Task: estimate the ML-r2SCAN meta-GGA result for the (01-12) surface of AuScO2 [R-3m].
Answer: ionization potential 5.10 eV